Values estimated by a neural network (not calculations)

| crystal | space group | case | method | remark | formation energy with the Fermi level at midgap [eV] |
|---|---|---|---|---|---|
| CsAu2F7 | C2/c | O on F's site, in the growth that favours it most | ML-r2SCAN with HSE06 band edges | further charges may be stable | 1.69 |
| Zr2CaTeO8 | Cmmm, #65 | substitutional nitrogen impurity at the oxygen site, in the growth regime where the defect forms most readily | ML-r2SCAN with HSE06 band edges | further charges may be stable | 4.41 |